Estimates, from a fitted model

Columns: ML-estimated band gap [electron volts]; ML-estimated enthalpy of formation [eV per atom]
Nd3ReO8 (neodymium rhenium oxide), 1.91 -3.12
Eu2Zn0.85Mg0.15Ge2S6O, 2.34 -1.48
Mg4As6ON12, 3.71 -0.40
ZnAgPS3.95Se0.05, 2.75 -0.51
Na0.8K0.2Br, 6.84 -1.90
Bi1.97Tl0.03Se3 (bismuth thallium selenide), 0.40 -0.29
AlIn2Se2BrCl4, 2.65 -1.23
AgScTiSe4 (silver scandium titanium selenide), 0.46 -1.23